Machine-learning estimates, not calculations

| Formula | Functional | Remark | Result |
|---|---|---|---|
| P6₃/mmc Mg(101̄1) with a Pnma Ir₃Si₄(100) overlayer | ML-estimated r²SCAN+rVV10 | - | ideal work of separation (W_sep) 2.54 J/m2 |
| Pnma PdSi(111) with a Pnma NiSi(011) overlayer | ML-estimated r²SCAN+rVV10 | - | ideal work of separation (W_sep) 2.45 J/m2 |
| Cu(111)/scheelite-structured LiYF₄(112) stack | ML-estimated r²SCAN+rVV10 | this method failed a lab check: a work of adhesion's change between two substrates | separation work 0.44 J/m2 |
| P2₁3 CoSi(110) with a P4₂/mnm CoGa₃(100) overlayer | ML-estimated r²SCAN+rVV10 | - | ideal work of separation (W_sep) 2.97 J/m2 |
| F4̄3m ScPdSb(110) with a P4/mmm MnIr(110) overlayer | ML-estimated r²SCAN+rVV10 | this method failed a lab check: work of separation | ideal work of separation (W_sep) 3.13 J/m2 |
| I4̄2d CuPN₂(110) with a Pm3̄m SrHg(100) overlayer | ML-estimated r²SCAN+rVV10 | this method failed a lab check: work of separation | ideal work of separation (W_sep) 2.92 J/m2 |
| P6₃/mmc Na₃P(101̄0) with a R3̄m Bi(011̄5) overlayer | ML-estimated r²SCAN+rVV10 | this method failed a lab check: work of separation | ideal work of separation (W_sep) 0.52 J/m2 |
| P6̄m2 ZrTe(101̄1) with a Fm3̄m Au(100) overlayer | ML-estimated r²SCAN+rVV10 | - | ideal work of separation (W_sep) 2.44 J/m2 |
| Im3̄m Ir₃Ge₇(110) with a Fd3̄m ZrW₂(110) overlayer | ML-estimated r²SCAN+rVV10 | - | ideal work of separation (W_sep) 4.37 J/m2 |
| Fm3̄m CsH(100) with a Pm3̄m ScPt₃(100) overlayer | ML-estimated r²SCAN+rVV10 | this method failed a lab check: work of separation | ideal work of separation (W_sep) 1.62 J/m2 |
| R-3m MoB2(01-12) on Fm-3m TaN(100) | ML-estimated r²SCAN+rVV10 | - | ideal work of separation (W_sep) 3.58 J/m2 |
| Fm-3m K2S(111) on R3m RbIO3(11-20) | ML-estimated r²SCAN+rVV10 | - | ideal work of separation (W_sep) 0.29 J/m2 |